Predictions of a model fitted to DFT

According to ML-r2SCAN+rVV10, glassy B₀.₅₈Al₀.₄₂OxNy (N/(N+O) = 0.37) (remark: a learned potential made the glass) has a modulus of elasticity of 118 GPa.

According to ML-r2SCAN+rVV10 with HSE06 band edges, P-3m1 SnSe2(0001) on R-3 Y6WO12(11-20) has a valence band lineup (SnSe₂ measured from Y₆WO₁₂) of -0.4 eV.

According to ML-r2SCAN with HSE06 band edges, Pd₂As on 6H-SiC(0001) (remark: this method failed a lab check) has a φBn of 1.2 eV.

At the ML-r2SCAN level, the (201̄) surface of monoclinic O₈Pb₂Tc₃ (P2/m) shows a surface energy σ of 0.8 J m-2.

According to ML-r2SCAN, orthorhombic NbNi₂Ti (C222₁) has a resistivity ρ at 300 K of 68 μΩ·cm.

At the ML-r2SCAN+rVV10 level, CuPd(110)/CaWO₄(001) (remark: this method failed a lab check) shows a work of separation (WoS) of 0.7 J m-2.

At the ML-r2SCAN level, the (112) surface of tetragonal BaH₂ (P4₁2₁2) shows a surface energy σ of 0.4 J m-2.

At the ML-r2SCAN+rVV10 level, glassy Hf₀.₅Ga₀.₅OxNy (N/(N+O) = 0.5) (remark: a learned potential made the glass) shows a formation energy E_f of -2.0 eV atom⁻¹.

At the ML-r2SCAN level, BaPt on amorphous HfO2 with 7 O/nm² between them (remark: a learned potential made the glass) shows a rigid work of separation of 2.7 J m-2.

According to ML-r2SCAN, PdGe2O6 (P-31m) has a mean κ_lat at 300 K with no phonon–isotope scattering (r2SCAN phonon BTE) of 42 W/(m·K).

According to ML-r2SCAN, Sr3Ag2Ga9 (Immm) has a bulk modulus B0 of 58 GPa.

At the ML-r2SCAN+rVV10 level, glassy HfO₂-WO₃-SiO₂ (25 mol% WO₃ and 22 mol% SiO₂, balance HfO₂) (remark: a learned potential made the glass) shows a density of 6.5 g/cm3.